Estimated by a model fitted to DFT

| crystal | functional | remark | ideal work of separation (W_sep) [J/m^2] |
|---|---|---|---|
| P-6m2 NbN(10-10) on P21/c HfO2(11-1) | ML-estimated r2SCAN+rVV10 | this method failed a lab check: work of separation | 1.3 |
| rhombohedral RbSmO2(10-14)/monoclinic Ga2Se3(010) | ML-estimated r2SCAN+rVV10 | - | 0.8 |